| crystal | space group | case | functional | remark | result |
|---|---|---|---|---|---|
| SrMgAsH | P4/nmm, no. 129 | vacancy on the H sublattice, Δμ at the growth limit of lowest defect ΔHf | ML-r2SCAN with HSE06 band edges | further charges may be stable | formation energy with Fermi level in mid gap 0.37 eV |
| Al2AsP | I-42d | interstitial Ni | an ML model of the study of a defect (r2SCAN, against HSE06's band edges) | further charges may be stable | defect's formation energy in mid-gap, under the growth that favours it 1.68 eV |
| HoCuS2 | Pnma, no. 62 | F substituting for S, Δμ at the growth limit of lowest defect ΔHf | ML-r2SCAN with HSE06 band edges | further charges may be stable | formation energy with Fermi level in mid gap 1.52 eV |
| Ge4TeSe3 | Pmn21 | La on Te's site | an ML model of the study of a defect (r2SCAN+rVV10, against HSE06's band edges) | further charges may be stable | defect's formation energy in mid-gap, under the growth that favours it 2.15 eV |
| SrMgSn | P-3, no. 147 | native Mg interstitial, Δμ at the growth limit of lowest defect ΔHf | ML-r2SCAN with HSE06 band edges | further charges may be stable | formation energy with Fermi level in mid gap 1.63 eV |
| MgZnTe2 | P-4m2 | N on Te's site | an ML model of the study of a defect (r2SCAN+rVV10, against HSE06's band edges, with one trapped carrier's self-interaction removed) | further charges may be stable | defect's formation energy in mid-gap, under the growth that favours it 1.48 eV |
| ordered MoSe0.5S1.5 | P3m1, no. 156 | Ta substituting for Mo | an ML model of the study of a defect (r2SCAN+rVV10, against HSE06's band edges) | further charges may be stable | defect's formation energy in mid-gap, under the growth that favours it -0.37 eV |
| Cs2NbNiS4 | Fddd | Cs on Ni's site, in the growth that favours it most | ML-r2SCAN+rVV10 with HSE06 band edges | further charges may be stable | formation energy with Fermi level in mid gap 2.60 eV |
| InGa10As8P3 | C2/c, no. 15 | native Ga interstitial, Δμ at the growth limit of lowest defect ΔHf | ML-r2SCAN with HSE06 band edges | further charges may be stable | formation energy with Fermi level in mid gap 2.68 eV |
| CdTiO3 | R3c | interstitial H | an ML model of the study of a defect (r2SCAN, against HSE06's band edges) | further charges may be stable | defect's formation energy in mid-gap, under the growth that favours it 0.32 eV |
| Bi25BO40 | P23, no. 195 | vacancy on the B sublattice, Δμ at the growth limit of lowest defect ΔHf | ML-r2SCAN with HSE06 band edges | further charges may be stable | formation energy with Fermi level in mid gap 1.50 eV |
| YZnPO | P4/nmm, no. 129 | interstitial H atom | an ML model of the study of a defect (r2SCAN, against HSE06's band edges) | further charges may be stable | defect's formation energy in mid-gap, under the growth that favours it 1.84 eV |
| BaTa2O6 | Pbam | Ta vacancy, in the growth that favours it most | ML-r2SCAN with HSE06 band edges | further charges may be stable | formation energy with Fermi level in mid gap 5.06 eV |
| MgCa3O4 | P-43m | Rh on Ca's site, in the growth that favours it most | ML-r2SCAN with HSE06 band edges | further charges may be stable | formation energy with Fermi level in mid gap 1.49 eV |
| Mg2TaN3 | C2/m, no. 12 | Ti substituting for Ta, Δμ at the growth limit of lowest defect ΔHf | ML-r2SCAN with HSE06 band edges | further charges may be stable | formation energy with Fermi level in mid gap 0.39 eV |
| Al4Cd4Te3Au4Se9 | P-3m1, no. 164 | Zr substituting for Al, Δμ at the growth limit of lowest defect ΔHf | ML-r2SCAN+rVV10 with HSE06 band edges | further charges may be stable | formation energy with Fermi level in mid gap 1.33 eV |